# Values estimated by a neural network for materials that may not exist (not first-principles results)

- Nb2O5 (C2/c), Ta on Nb's site, in the growth that favours it most: ML-r²SCAN with HSE06 band edges (remark: further charges may be stable) defect formation enthalpy with the Fermi energy at midgap -0.35 eV
- Nb2Ni3 (I4132, no. 214): ML-r²SCAN, quasi-harmonic to first order α_V/3 at 300 K (r2SCAN) 8.7 10⁻⁶/K
- AgNi3S8 (P-6m2, no. 187): ML-r2SCAN estimated E_g 0.00 eV
- RbNaUTe2O2 (P222, no. 16), Rb_i migration, ion charge: 1, path: the easiest: ML-HSE06 on a learned potential's paths migration energy 0.06 eV
- amorphous Zn0.9Hf0.1O0.67N0.29 on InGaAs2: ML-r²SCAN with hybrid band edges (remark: a learned potential made the glass; this method failed a lab check) conduction band offset (Zn0.9Hf0.1O0.67N0.29 relative to InGaAs2) 0.50 eV
- amorphous (Al2O3)0.54(SiO2)0.413(P2O5)0.048: ML-r²SCAN+rVV10 (remark: a learned potential made the glass) E_form -3.07 eV/atom
- K3BAs2 (C2/c, no. 15), at 300 K: ML-r²SCAN+rVV10 isotope-pure lattice thermal conductivity (LTC) 0.79 W m-1 K-1
- HfGe2N4 (P-3m1, no. 164), (01-11) surface plane: ML-r2SCAN valence band maximum below the vacuum level 5.46 eV
- Hf2Zr2Pd (I4/mmm): ML-r2SCAN bulk modulus 116 GPa
- Tl7Ni36S22 (Fm-3m, no. 225), v_Ni[0] center, Ni-rich: ML-r²SCAN+rVV10 formation energy E_f -0.05 eV
- AgPO2 (P21/c), (10-2) surface: ML-r2SCAN valence band maximum below the vacuum level 5.74 eV
- RuGe (P213, no. 198): ML-r2SCAN direction-averaged coefficient of linear thermal expansion (CLTE) at 300 K 7.3 10⁻⁶/K
- NiHf2Zr4As3Te6 (C2/m, no. 12): ML-r²SCAN, from the Fermi surface average Drude plasma frequency 2.63 eV
- HfS3 (001) on a Rb2Se (111) substrate: ML-r²SCAN+rVV10 with HSE06 band edges valence band offset ΔE_v (positive if lower in Rb2Se) -1.41 eV
- Al2Si (Cmcm), (111) surface: ML-PBEsol work function 4.14 eV
- HgCaZnP2 (Cmc21, no. 36): ML-GW (G0W0 from r²SCAN) estimated E_g 1.26 eV